(0 0 1) Na<sub>3</sub>GaO<sub>3</sub> surface [P2<sub>1</sub>/c] by ML-DFT-r2SCAN → ionization potential 4.20 eV
Cs2La2ZnCu2Te10 [C2/m] by ML-DFT-r2SCAN → electronic permittivity by r2SCAN 10.3
Pd<sub>6</sub>Au<sub>5</sub>Sb [Immm] by ML-DFT-r2SCAN → formation energy -0.20 eV per atom
(1 1 0) Al<sub>2</sub>GeO<sub>5</sub> surface [C2/c] by ML-DFT-r2SCAN → surface energy 1.61 J/m²
SrYNi<sub>6</sub>Ge<sub>6</sub> [Pbca] by ML-r2SCAN, quasi-harmonic to first order → mean linear thermal expansion at 300 K by r2SCAN 13.2 10⁻⁶/K
Rb<sub>3</sub>Ce<sub>4</sub>Bi<sub>2</sub>Se<sub>15</sub> [Cmcm] by ML-r2SCAN+rVV10 → formation energy -1.35 eV per atom
stack with a mixed oxide of niobium (50%) and thulium (50%) between amorphous SiO<sub>2</sub> and amorphous HfO<sub>2</sub> at a coverage of 10.9×10¹⁴ cations/cm² by ML-DFT-r2SCAN (remark: a learned potential made the glass; this method failed a lab check; the HfO2 is largely crystalline) → threshold shift -0.078 V
Ba<sub>3</sub>Au<sub>8</sub> [C2/m] by ML-DFT-r2SCAN → plasma frequency 3.47 eV
Ba<sub>2</sub>Sr<sub>3</sub>Rh<sub>2</sub>Co<sub>2</sub>Ge<sub>4</sub>H<sub>5</sub>F [Imm2] by ML-DFT-PBEsol → shear modulus 35.2 GPa
Ag2Mn3Si3O10 [C2/c] by ML-r2SCAN+U → predicted band gap 1.77 eV
Pm-3m Ca3BiN(110) on F-43m AlAs(110) by ML-r2SCAN+rVV10 with HSE06 band edges → valence offset (film less substrate) 1.85 eV
CsLiS [P4/nmm] by ML-DFT-HSE06 → electronic permittivity 3.73
Mg<sub>3</sub>SnSe<sub>2</sub>S<sub>2</sub> [P1] by ML-DFT-HSE06 → predicted band gap 1.89 eV
hexagonal MoTe<sub>2</sub>(0001) with a tetragonal NbO<sub>2</sub>(101) overlayer by ML-r2SCAN+rVV10 (remark: this method failed a lab check) → work of separation 0.42 J/m²
MgTe [Fm-3m], Te migration by the vacancy mechanism, charge: -2, path: the easiest by ML-HSE06 on a learned potential's paths → migration barrier 1.42 eV
Mg10Al3Bi3 [P-62m], (10-12) surface by ML-DFT-r2SCAN → surface energy 0.53 J/m²